Surrogate-model predictions

zinc-blende CdTe in F-43m, I at a site normally held by Te next to the Ba_Cd substitutional defect; surrogate HSE06; binding energy, neutral complex from neutral partners: 0.2 eV
HfO2 in Pca21, Cr migration by the interstitial mechanism, polar orthorhombic, charge +1; ML-estimated r2SCAN; migration energy: 2.58 eV
wurtzite ZnO in P63mc, nearest-neighbour pair of a single Cd atom replacing Zn and a single Li atom replacing Zn; ML-estimated HSE06; binding energy (positive if they attract) (between neutral defects): 0.8 eV
silicon, nearest-neighbor pair of an extra, interstitial Cl atom and Au on the Si site; ML-HSE06; binding energy with pair and constituents neutral: 1.64 eV
3C-SiC, mobile interstitial Sn [0]; surrogate r2SCAN; hopping barrier for long-range diffusion: 2.08 eV
bulk 2H-WSe2, Fe_W-O_Se pair; estimated HSE06; E_B (neutral): 0.11 eV
hexagonal La2O3, V_O-Ni_i complex; ML-estimated HSE06 (remark: shallow levels aren't counted); location of ε(-2/-3) above the valence band edge: 5.21 eV
alpha-Al2O3 in R-3c, nearest-neighbour pair of the P_O substitutional defect and interstitial Al; surrogate HSE06 (remark: shallow levels aren't counted); E(+3/+2) − E_VBM: 1.83 eV
α-quartz SiO2, Y substituting for Si directly beside substitutional Ga on the O site; ML-estimated HSE06; binding energy of the neutral pair: 4.52 eV
monoclinic ZrO2 in P21/c, substitutional La on the Zr sublattice next to P replacing an O atom; ML-predicted HSE06 (remark: shallow levels aren't counted); transition level above valence band (+1/0): 2.7 eV
wurtzite AlN, Sc substituting for Al beside P substituting for N; surrogate HSE06; neutral binding energy: -0.1 eV
C in Fd-3m, single Cl interstitial with the Mg-on-C substitution as its nearest neighbour; ML-estimated HSE06; neutral complex dissociation energy: 4.92 eV
bulk hexagonal BN, complex of a Be atom occupying a B site and interstitial Cr; ML-HSE06; defect-pair binding energy for Be_B(-1) + Cr_i(0) → Be_B–Cr_i(-1): 0.92 eV
zinc-blende ZnSe, +3 state of diffusing W interstitials; ML-r2SCAN; migration barrier: 1.41 eV
wurtzite GaN in P63mc, scandium at a gallium site next to a Te_N substitution; surrogate HSE06 (remark: shallow levels aren't counted); thermodynamic +2/+1 level above the valence band: 0.31 eV
argutite (GeO2), single P atom replacing Ge directly beside the Fe_i defect; ML-HSE06; complex binding energy with E_F at the valence band's top: -0.84 eV